About these data: all values are estimated by a machine-learned model of the named method and are neither calculated nor measured. Some random noise has been added.

The ML-estimated HSE06 result for the neutral-pair binding energy of the S_O substitutional defect and one Bi atom in place of a host O atom in adjacent positions in the BeO (P63mc) lattice is about -0.2 eV.
For a system consisting of a defect pair in 3C-SiC with the O-on-C substitution next to a single P atom replacing Si, the ML-estimated HSE06 binding energy (separated minus paired, all defects neutral) is 1.3 eV.
According to ML-estimated HSE06, the pair binding energy (energy of the isolated neutral defects minus that of the neutral pair) for one Ag atom in an interstitial position as a nearest neighbour of the Ba_Zn substitutional defect in zinc-blende ZnS equals 1.26 eV.
For the nearest-neighbour configuration of Li at a site normally held by Ga and Cu at an interstitial site in β-Ga2O3, we find the ML-estimated HSE06 neutral-pair binding energy to be 4.6 eV.
With the ML-estimated HSE06 functional, the pair binding energy (neutral charge states, negative if unbound) for a complex of Sr occupying one Be site and the vanadium interstitial at nearest-neighbour separation in BeO works out to about -0.2 eV.
Note on monolayer MoTe2 with a single Li adatom sitting right next to an extra vanadium atom on the monolayer: defect-pair binding energy (all species neutral, positive for attraction) with ML-estimated HSE06 is 1.4 eV.
